Machine-learning estimates, not calculations

We ran estimated r2SCAN+rVV10 on NdGa2(10-11) (P6/mmm) on Cu3Sn(021) (Pmmn) and found that its ideal work of separation is 2.2 J m-2.
We ran estimated r2SCAN+rVV10 on VN(100) (Fm-3m) on ScPtSb(100) (F-43m) (remark: this method failed a lab check: work of separation) and found that its ideal work of separation is 1.3 J m-2.
When In(101) on N-ended Ti3AlN(111) (antiperovskite structure) is calculated with estimated r2SCAN+rVV10 (remark: this method has passed no lab check, and failed one on pairs that react), the ideal work of separation is 1.5 J m-2.
We ran estimated r2SCAN+rVV10 on P-31c Ti6O(0001) on P3112 V6C5(0001) and found that its ideal work of separation is 6.6 J m-2.
We ran estimated r2SCAN+rVV10 on MoGe2(001) (Pnma) on CaGa2As2(11-20) (R-3m) (remark: this method failed a lab check: work of separation) and found that its ideal work of separation is 1.7 J m-2.
When P63/mmc AuSn(0001) on Amm2 SrNb6O16(010) is calculated with estimated r2SCAN+rVV10 (remark: this method failed a lab check: work of separation), the ideal work of separation is 0.8 J m-2.
When I4/mcm CuAl2(101) on I41md TaP(001) is calculated with estimated r2SCAN+rVV10, the ideal work of separation is 3.9 J m-2.
When Ca(111) bonded to ZrSi(111) is calculated with estimated r2SCAN+rVV10 (remark: this method has passed no lab check, and failed one on pairs that react), the ideal work of separation is 1.8 J m-2.
We ran estimated r2SCAN+rVV10 on P4/mmm NbRu(110) on Cmcm YGe(111) and found that its ideal work of separation is 3.1 J m-2.
When RuAl(110) bonded to Ca-ended CaZrO3(010) is calculated with estimated r2SCAN+rVV10 (remark: this method failed a lab check: a work of adhesion's change between two substrates), the ideal work of separation is 1.2 J m-2.
We ran estimated r2SCAN+rVV10 on Au(111) (Fm-3m) on TbAs(100) (Fm-3m) and found that its ideal work of separation is 1.6 J m-2.
We ran estimated r2SCAN+rVV10 on TmMg(100) (Pm-3m) on NiGe(101) (Pnma) and found that its ideal work of separation is 3.3 J m-2.